All values below are estimates from a machine-learned model of what the named method would give, not calculations or measurements. Some random noise has been added.

Applied to an extra Zn atom between lattice sites next to Pd substituting for Mo in bulk 2H-MoS2, ML-HSE06 gives the pairing energy (isolated neutral defects minus neutral pair, positive if bound) as about 1.95 eV.
Our ML-r2SCAN estimate of the interface segregation energy (lowest-energy interface site minus semiconductor bulk site) for Pt at an interstitial site placed at the Ru2Si (Co2Si type)-on-Ge(111) interface (remark: an idealized interface) is about -2.13 eV.
The ML-r2SCAN+rVV10 prediction for the work of adhesion (energy per area to part the interface into relaxed surfaces, leaving the impurity where the energy is lower) of Pd(111) bonded to BeAl2O4(100) (olivine structure) with a sheet density of 6.9e14 O atoms per cm² in between (remark: this method failed a lab check: a work of adhesion's change between two substrates) is about 1.3 J/m2.
We consider a film of TiN(001) on TaN-ended Ta2N(-12-11) (ε-Fe2N structure) with 8.8 B atoms per square nanometre at the interface (remark: not checked against measurements), for which the ML-r2SCAN interfacial work of separation is about 1.8 J/m².
The short answer is that the ML-HSE06 neutral complex binding energy for substitutional Sb on the S site next to one As atom in place of a host S atom in monolayer WS2 is 1.0 eV.
Within ML-HSE06, the neutral-state binding energy for a pair of adjacent defects in WSe2 (P63/mmc) comprising a single Bi atom replacing W and Te at a site normally held by Se comes to 0.5 eV.
Turning to a film of Fe(110) on PdCoO2(01-12) (delafossite structure) with 11.6 atoms of H per square nanometre at the interface (remark: not checked against measurements), the ML-r2SCAN relaxed film-substrate work of separation amounts to 1.46 J/m2.
The ML-r2SCAN+rVV10 data give the film-substrate work of separation (including relaxation, with the impurity remaining on the surface where it is more stable) for Ag(001) in contact with Al-ended Ti2AlC(0001) (211 MAX structure) across an interface containing 10.3 atoms/nm² of N (remark: this method has passed no lab check, and failed one on pairs that react) as 2.03 J/m².
Density functional theory with ML-r2SCAN+rVV10 puts the relaxed interfacial work of separation for Os(0001) on C54-type TiSi2(010) with Si at 6.2 atoms per nm² between them (remark: this method has passed no lab check, and failed one on pairs that react) at 3.7 J/m².
For reference, the ML-r2SCAN+rVV10 relaxed interfacial work of separation for the Al(111)/Al-ended aluminium diboride-type AlB2(0001) junction incorporating a sheet density of 4.3e14 H atoms per cm² (remark: this method has passed no lab check, and failed one on pairs that react) is 1.41 J/m².
Note on baddeleyite-type ZrO2(111) coated with Ir(111), with B at a coverage of 0.44 ML at the boundary (remark: this method failed a lab check: a work of adhesion's change between two substrates): relaxed film-substrate work of separation with ML-r2SCAN+rVV10 is about 2.14 J/m².
We report the ML-HSE06 defect binding energy (pair and separate parts all uncharged, positive means bound) for the nearest-neighbour pair of the Mg-on-Ge substitution and a single C interstitial in SiGe, ordered as zinc blende (the real alloy is random) as 2.7 eV.
Estimated impurity-modified work of separation for an overlayer of In(101) on rock salt-type LiF(001) with 1/2 ML of Cl at the buried interface (remark: this method failed a lab check: a work of adhesion's change between two substrates) (ML-r2SCAN+rVV10): 0.5 J/m2.
The ML-r2SCAN+rVV10 data give the work of separation (relaxed, with the impurity staying on whichever surface gives the lower energy) for the Zn(0001)/scheelite-type SrMoO4(001) junction incorporating 5.7e14 atoms/cm² of O (remark: this method failed a lab check: a work of adhesion's change between two substrates) as about 0.7 J/m2.
